Estimated by a model fitted to DFT

- A-type La2O3, first-neighbour pair formed by the W_La substitutional defect and Ba substituting for La: ML-HSE06 (remark: shallow levels aren't counted) ε(-2/-3) referenced to the valence band edge 4.81 eV
- C, vacancy-assisted F on C sites (with V_C) with charge -1, diamond-cubic: surrogate HSE06 migration barrier 5.59 eV